Output of a DFT surrogate for known or invented materials (not first-principles results)

Calculations on Ca1 Li1 S4 U1 (space group No. 74) with ML-HSE06 yield a predicted E_g of 2.55 eV. With ML-HSE06, we obtain for Ag1 Co7 O28 Ti8 (space group No. 1) a predicted E_g of 1.73 eV. Calculations on a NbIr3 contact on ZnO(000-1) with ML-r²SCAN with HSE06 band edges (remark: this method failed a lab check) yield an n-type Schottky barrier height of 0.32 eV. With ML-r2SCAN, we obtain for amorphous 57SiO2-26.6Y2O3-16.5MgO (mol%) (remark: a learned potential made the glass) a predicted gap with tail states of 4.57 eV. With an ML model of a dielectric-dependent hybrid with spin–orbit coupling, we obtain for the Sr0.5Pb0.5HfO3–BaHf0.25Ti0.75O3 heterointerface, (001) orientation, at the in-plane lattice constant of LaInO3 (remark: this method failed a lab check) a valence band offset ΔE_v (positive if lower in BaHf0.25Ti0.75O3) of 0.58 eV. With ML-r²SCAN+rVV10, we obtain for Cu2 F1 P1 S4 Sn1 (space group No. 19) a formation energy from the elements of -0.66 eV atom⁻¹. With ML-r2SCAN, we obtain for the (100) surface of Rh1 S8 Sb3 Zn2 (space group No. 215) a VBM depth below vacuum of 5.35 eV. With ML-r²SCAN+rVV10 with HSE06 band edges, we obtain for a Li-for-Hg substitution (Li_Hg) in Cd2 Hg1 S2 Se1 (space group No. 36) (in the growth regime where the defect forms most readily) (remark: further charges may be stable) an E_form (E_F at midgap) of 0.33 eV.